1. Ga₂Ti₅(010) in Ibam: ML-r²SCAN work function Φ 4.19 eV
2. Rb₃P (rubidium phosphide) in P6₃22, (10-11) surface: ML-r²SCAN work function Φ 1.76 eV
3. In₃Os₅(104) in P4/mmm: ML-r²SCAN work function Φ 4.65 eV
4. Zr₃SrCS₅(010) in P2₁/c: ML-r²SCAN work function Φ 4.54 eV
5. VTi₂Sb(320) in Ama2: ML-r²SCAN work function Φ 3.78 eV
6. V2NbC3 in P-3m1, (10-13) surface: ML-r²SCAN work function Φ 3.97 eV
7. WHfO₄(130) in Cmmm: ML-r2SCAN+rVV10 work function Φ 3.97 eV
8. La2Co3Al9 in Cmcm, (010) surface: ML-r²SCAN work function Φ 3.12 eV